crystal  theory  remark  result
film of BaAu2O4(110) on SrNb2O6(011)  ML-r2SCAN+rVV10 with HSE06 band edges  -  band offset VBM(BaAu2O4) − VBM(SrNb2O6) 0.93 eV
film of Bi2MgO6(110) on SnO(001)  ML-r2SCAN+rVV10 with HSE06 band edges  -  band offset VBM(Bi2MgO6) − VBM(SnO) -1.70 eV
film of Bi2GeO5(110) on SnO2(110), coincidence cell 2  ML-r2SCAN+rVV10 with HSE06 band edges  -  band offset VBM(Bi2GeO5) − VBM(SnO2) 1.03 eV
film of Ba2In2O5(100) on CaMg2As2(10-11)  ML-r2SCAN+rVV10 with HSE06 band edges  -  band offset VBM(Ba2In2O5) − VBM(CaMg2As2) -0.78 eV
film of BaAgSb(10-10) on GaAs(111)A, coincidence cell 2  ML-r2SCAN+rVV10 with HSE06 band edges  -  band offset VBM(BaAgSb) − VBM(GaAs) 0.80 eV
P-3m1 SnSe2(0001) on F-43m CdTe(100), fit 2  ML-r2SCAN+rVV10 with HSE06 band edges  -  band offset VBM(SnSe2) − VBM(CdTe) -0.99 eV
film of HfS3(001) on Na2HgO2(001)  ML-r2SCAN+rVV10 with HSE06 band edges  -  band offset VBM(HfS3) − VBM(Na2HgO2) -1.17 eV
film of BiOF(001) on AgBr(100)  ML-r2SCAN+rVV10 with HSE06 band edges  -  band offset VBM(BiOF) − VBM(AgBr) -2.14 eV
film of BP(110) on LiTaO3(11-20)  ML-r2SCAN+rVV10 with HSE06 band edges  -  band offset VBM(BP) − VBM(LiTaO3) 3.83 eV
film of BeS(100) on Ho2O2Se(01-11)  ML-r2SCAN+rVV10 with HSE06 band edges  4f levels left out  band offset VBM(BeS) − VBM(Ho2O2Se) -0.35 eV
I-42d AgAlTe2(101) on Fm-3m Rb2PbCl6(111)  ML-r2SCAN+rVV10 with HSE06 band edges  -  band offset VBM(AgAlTe2) − VBM(Rb2PbCl6) 1.88 eV
film of CrN(100) on InAs(100)  ML-r2SCAN+rVV10 with HSE06 band edges  -  band offset VBM(CrN) − VBM(InAs) -0.53 eV